Surrogate-model predictions

| crystal | method | remark | work of separation [J/m²] |
|---|---|---|---|
| Tc (0001) [P6_3/mmc] on an YN (100) [Fm-3m] substrate | estimated r2SCAN+rVV10 | this method failed a lab check: work of separation | 2.2 |
| BeSe (100) [F-43m] on a ScNbO4 (110) [P2/c] substrate | estimated r2SCAN+rVV10 | - | 1.43 |
| NiB (110) [Cmcm] on a GaSb (110) [F-43m] substrate | estimated r2SCAN+rVV10 | this method failed a lab check: work of separation | 1.66 |
| Nb3Se4 (10-10) [P6_3/m] on an YPt3 (110) [Pm-3m] substrate | estimated r2SCAN+rVV10 | - | 2.31 |
| PdCu3 (100) [Pm-3m] on a Nb5N6 (10-10) [P6_3/mcm] substrate | estimated r2SCAN+rVV10 | - | 3.48 |
| Ag (100) [Fm-3m] on a Hf5Al3N (10-10) [P6_3/mcm] substrate | estimated r2SCAN+rVV10 | - | 2.57 |
| Pm-3m TiTc(110) on Fm-3m Ir(110) | estimated r2SCAN+rVV10 | - | 5.73 |
| ScB12 (100) [Fm-3m] on a Sr3BiN (100) [Pm-3m] substrate | estimated r2SCAN+rVV10 | this method failed a lab check: work of separation | 2.05 |
| AgCuS (001) [Cmcm] on a SrZn2P2 (0001) [P-3m1] substrate | estimated r2SCAN+rVV10 | - | 1.21 |
| ZrSiS (001) [P4/nmm] on a BaCu2O2 (001) [I4_1/amd] substrate | estimated r2SCAN+rVV10 | this method failed a lab check: work of separation | 0.85 |
| ZrTe (10-11) [P-6m2] on a ScAlN2 (100) [Pmc2_1] [wurtzite (11-20)] substrate | estimated r2SCAN+rVV10 | this method failed a lab check: work of separation | 1.91 |
| Pd (110) [Fm-3m] on an Ar (111) [Fm-3m] substrate | estimated r2SCAN+rVV10 | this method failed a lab check: work of separation | 0.21 |
| Fe (110) [Im-3m] on a BeTe (110) [F-43m] substrate | estimated r2SCAN+rVV10 | this method failed a lab check: work of separation | 1.64 |
| PdHg (111) [P4/mmm] on a KCl (110) [Fm-3m] substrate | estimated r2SCAN+rVV10 | this method failed a lab check: work of separation | 0.54 |
| P63/mcm Hf5Al3N(10-10) on Pnma YScO3(001) | estimated r2SCAN+rVV10 | this method failed a lab check: work of separation | 1.98 |
| Au (110) [Fm-3m] on a LaOCl (001) [P4/nmm] substrate | estimated r2SCAN+rVV10 | this method failed a lab check: work of separation | 0.48 |
| ScB2 (0001) [P6/mmm] on a ZrB12 (111) [Fm-3m] substrate | estimated r2SCAN+rVV10 | - | 7.61 |
| Pb (111)/orthorhombic perovskite-type SrHfO3 (001) stack | estimated r2SCAN+rVV10 | this method failed a lab check: a work of adhesion's change between two substrates | 0.62 |
| TiRu (110) [Pm-3m] on a Cs2SnCl6 (110) [Fm-3m] substrate | estimated r2SCAN+rVV10 | this method failed a lab check: work of separation | 1.23 |
| Sb (01-15) [R-3m] on a Ru5Si3 (010) [Pbam] substrate | estimated r2SCAN+rVV10 | - | 2.4 |
| TiAlN2 (001) [P4/mmm] [rock salt (100)] on a NdTe (100) [Fm-3m] substrate | estimated r2SCAN+rVV10 | - | 1.06 |
| TiRe (111) [Pm-3m] on a Cu2HgGeS4 (110) [I-42m] substrate | estimated r2SCAN+rVV10 | this method failed a lab check: work of separation | 3.48 |
| CdS (0001)A [P6_3mc] on a SrZn2As2 (0001) [P-3m1] substrate | estimated r2SCAN+rVV10 | - | 0.74 |
| TiAlN2 (001) [P4/mmm] [rock salt (100)] on an AgIn5Se8 (001) [P-42m] substrate | estimated r2SCAN+rVV10 | this method failed a lab check: work of separation | 1.17 |
| I-4 ZnIn2Te4(001) on F-43m YNiSb(100) | estimated r2SCAN+rVV10 | - | 1.79 |
| Pm-3n Nb3Au(100) on I4/mcm Ta5Ge3(110) | estimated r2SCAN+rVV10 | - | 4.23 |
| Pnma SrZrO3(101) on F-43m CdS(100) | estimated r2SCAN+rVV10 | - | 1.1 |
| Cu (111) [Fm-3m] on a Ta2Se3 (10-1) [P2_1/m] substrate | estimated r2SCAN+rVV10 | - | 1.13 |
| AlGaN2 (110) [Pmc2_1] [wurtzite (10-10)] on a CdTe (100) [F-43m] substrate | estimated r2SCAN+rVV10 | - | 0.7 |
| P6/mmm ZrB2(10-11) on Ia-3 La2O3(110) | estimated r2SCAN+rVV10 | this method failed a lab check: work of separation | 1.3 |
| Pd3Te2 (110) [Cmcm] on an IrSi (101) [Pnma] substrate | estimated r2SCAN+rVV10 | - | 2.56 |
| CrB4 (101) [Pnnm] on a MgSc2S4 (100) [Fd-3m] substrate | estimated r2SCAN+rVV10 | this method failed a lab check: work of separation | 1.3 |